A fitted model's guesses (not calculations).

When the interface of Zn₀.₅Hg₀.₅Se with Zn₀.₁₈₇₅Cd₀.₃₁₂₅Mg₀.₅Se on Zn₀.₁₂₅Cd₀.₈₇₅Se(001) is calculated with ML-HSE06 + spin-orbit coupling (remark: this method failed a lab check), the electron barrier from the first layer into the second is 1.1 eV.
When the interface of Ga₀.₇₅In₀.₂₅Sb with In₀.₀₆₂₅Al₀.₉₃₇₅As₀.₂₅Sb₀.₇₅ on ZnTe(001) is calculated with ML-HSE06 + spin-orbit coupling (remark: this method failed a lab check), the electron barrier from the first layer into the second is 0.4 eV.
When the interface of Cd₀.₂₅Mg₀.₇₅S₀.₁₈₇₅Se₀.₈₁₂₅ with InAs on Hg₀.₂₅Mg₀.₇₅Se(001) is calculated with ML-HSE06 + spin-orbit coupling (remark: this method failed a lab check), the electron barrier from the first layer into the second is -1.0 eV.
We ran ML-HSE06 + spin-orbit coupling on the interface of Ge with GaSb₀.₂₅As₀.₇₅ on GaAs(001) (remark: this method failed a lab check) and found that its electron barrier from the first layer into the second is 0.0 eV.
We ran ML-HSE06 + spin-orbit coupling on the interface of In₀.₁₈₇₅Ga₀.₈₁₂₅As₀.₅Sb₀.₅ with MgSe₀.₈₁₂₅S₀.₁₈₇₅ on InP(001) (remark: this method failed a lab check) and found that its electron barrier from the first layer into the second is 0.6 eV.
When the interface of Al₀.₈₁₂₅In₀.₁₈₇₅As with GaSb₀.₉₃₇₅As₀.₀₆₂₅ on GaAs(001) is calculated with ML-HSE06 + spin-orbit coupling (remark: this method failed a lab check), the electron barrier from the first layer into the second is 0.0 eV.
When In0.375Ga0.625As0.4375Sb0.5625/Cd0.6875Mg0.3125S0.125Se0.875 on InAs0.9375Sb0.0625(001) is calculated with ML-HSE06 + spin-orbit coupling (remark: this method failed a lab check), the electron barrier from the first layer into the second is 0.2 eV.
We ran ML-HSE06 + spin-orbit coupling on the interface of Ga₀.₁₈₇₅In₀.₈₁₂₅As with In₀.₀₆₂₅Al₀.₈₇₅Ga₀.₀₆₂₅As on InAs(001) (remark: this method failed a lab check) and found that its electron barrier from the first layer into the second is 0.9 eV.
When AlAs0.8125P0.1875/ZnSe0.875Te0.125 on MgSe(110) is calculated with ML-HSE06 + spin-orbit coupling (remark: this method failed a lab check), the electron barrier from the first layer into the second is -0.3 eV.
We ran ML-HSE06 + spin-orbit coupling on Mg0.1875Zn0.8125O/In0.125Al0.75Ga0.125N on GaN(0001) (remark: this method failed a lab check) and found that its electron barrier from the first layer into the second is 0.6 eV.
We ran ML-HSE06 + spin-orbit coupling on InP0.875Sb0.125/In0.3125Al0.6875As on Cd0.9375Mg0.0625S(110) (remark: this method failed a lab check) and found that its electron barrier from the first layer into the second is 0.5 eV.
We ran ML-HSE06 + spin-orbit coupling on the interface of Ga₀.₈₇₅In₀.₁₂₅Sb with Al₀.₃₁₂₅In₀.₆₈₇₅As on GaSb(001) (remark: this method failed a lab check) and found that its electron barrier from the first layer into the second is -0.4 eV.
When GaAs0.5625Sb0.4375/GaAs0.3125Sb0.6875 on InP(001) is calculated with ML-HSE06 + spin-orbit coupling (remark: this method failed a lab check), the electron barrier from the first layer into the second is 0.2 eV.
We ran ML-HSE06 + spin-orbit coupling on InAs/In0.9375Al0.0625As0.8125Sb0.1875 on InP0.625Sb0.375(001) (remark: this method failed a lab check) and found that its electron barrier from the first layer into the second is 0.1 eV.
We ran ML-HSE06 + spin-orbit coupling on the interface of Zn₀.₁₂₅Cd₀.₈₁₂₅Mg₀.₀₆₂₅Te with Mg₀.₆₂₅Zn₀.₃₇₅Te on CdTe(001) (remark: this method failed a lab check) and found that its electron barrier from the first layer into the second is 0.6 eV.
When the interface of AlP₀.₇₅As₀.₂₅ with Si on AlP(001) is calculated with ML-HSE06 + spin-orbit coupling (remark: this method failed a lab check), the electron barrier from the first layer into the second is 0.0 eV.
When the interface of Si with Mg₀.₈₇₅Hg₀.₁₂₅S on Si₀.₄₃₇₅Ge₀.₅₆₂₅(001) is calculated with ML-HSE06 + spin-orbit coupling (remark: this method failed a lab check), the electron barrier from the first layer into the second is 0.4 eV.
We ran ML-HSE06 + spin-orbit coupling on the interface of Ga₀.₈₇₅Al₀.₁₂₅N with Al₀.₇₅In₀.₂₅N on GaN(101̄0) (remark: this method failed a lab check) and found that its electron barrier from the first layer into the second is -0.1 eV.
We ran ML-HSE06 + spin-orbit coupling on the interface of In₀.₁₂₅Ga₀.₈₇₅As₀.₁₈₇₅Sb₀.₈₁₂₅ with MgSe on GaSb(001) (remark: this method failed a lab check) and found that its electron barrier from the first layer into the second is 0.6 eV.
When the interface of Ga₀.₀₆₂₅In₀.₉₃₇₅P with Cd₀.₅₆₂₅Zn₀.₄₃₇₅Se on InP(001) is calculated with ML-HSE06 + spin-orbit coupling (remark: this method failed a lab check), the electron barrier from the first layer into the second is -0.1 eV.
We ran ML-HSE06 + spin-orbit coupling on the interface of In₀.₉₃₇₅Al₀.₀₆₂₅As₀.₅P₀.₅ with Ga₀.₆₂₅In₀.₃₇₅As on AlAs₀.₄₃₇₅Sb₀.₅₆₂₅(001) (remark: this method failed a lab check) and found that its electron barrier from the first layer into the second is -0.2 eV.
We ran ML-HSE06 + spin-orbit coupling on the interface of Hg₀.₃₁₂₅Cd₀.₃₁₂₅Mg₀.₃₇₅Se with MgS₀.₃₇₅Se₀.₄₃₇₅Te₀.₁₈₇₅ on ZnTe(001) (remark: this method failed a lab check) and found that its electron barrier from the first layer into the second is 1.4 eV.
We ran ML-HSE06 + spin-orbit coupling on the interface of Al₀.₃₇₅Ga₀.₆₂₅As₀.₄₃₇₅P₀.₅₆₂₅ with Mg₀.₁₂₅Zn₀.₈₇₅Se on InP(001) (remark: this method failed a lab check) and found that its electron barrier from the first layer into the second is 0.0 eV.
We ran ML-HSE06 + spin-orbit coupling on the interface of Al₀.₀₆₂₅Ga₀.₉₃₇₅As₀.₁₈₇₅P₀.₈₁₂₅ with AlP on GaAs(001) (remark: this method failed a lab check) and found that its electron barrier from the first layer into the second is -0.4 eV.
When the interface of Ga₀.₀₆₂₅Al₀.₉₃₇₅Sb with In₀.₈₇₅Ga₀.₁₂₅As₀.₈₇₅Sb₀.₁₂₅ on GaSb(001) is calculated with ML-HSE06 + spin-orbit coupling (remark: this method failed a lab check), the electron barrier from the first layer into the second is -1.4 eV.
When In0.375Ga0.625As/GaAs0.625P0.375 on AlAs0.3125P0.6875(001) is calculated with ML-HSE06 + spin-orbit coupling (remark: this method failed a lab check), the electron barrier from the first layer into the second is 0.6 eV.
We ran ML-HSE06 + spin-orbit coupling on the interface of AlN with In₀.₂₅Al₀.₄₃₇₅Ga₀.₃₁₂₅N on GaN(0001) (remark: this method failed a lab check) and found that its electron barrier from the first layer into the second is -1.6 eV.
We ran ML-HSE06 + spin-orbit coupling on AlAs0.4375Sb0.5625/GaSb on GaSb(001) (remark: this method failed a lab check) and found that its electron barrier from the first layer into the second is -0.1 eV.
We ran ML-HSE06 + spin-orbit coupling on the interface of Al₀.₁₈₇₅In₀.₈₁₂₅P with In₀.₅Al₀.₅As₀.₈₇₅Sb₀.₁₂₅ on InP(001) (remark: this method failed a lab check) and found that its electron barrier from the first layer into the second is 0.0 eV.
When the interface of In₀.₉₃₇₅Ga₀.₀₆₂₅As₀.₁₂₅P₀.₈₇₅ with Al₀.₃₇₅Ga₀.₆₂₅As₀.₃₇₅Sb₀.₆₂₅ on InP(001) is calculated with ML-HSE06 + spin-orbit coupling (remark: this method failed a lab check), the electron barrier from the first layer into the second is 0.7 eV.
We ran ML-HSE06 + spin-orbit coupling on the interface of ZnTe₀.₅Se₀.₅ with In₀.₅Ga₀.₅As₀.₁₂₅P₀.₈₇₅ on GaAs(001) (remark: this method failed a lab check) and found that its electron barrier from the first layer into the second is -0.4 eV.
When the interface of Cd₀.₆₂₅Zn₀.₃₇₅Se with Zn₀.₄₃₇₅Cd₀.₁₈₇₅Mg₀.₃₇₅Se on InP(001) is calculated with ML-HSE06 + spin-orbit coupling (remark: this method failed a lab check), the electron barrier from the first layer into the second is 0.5 eV.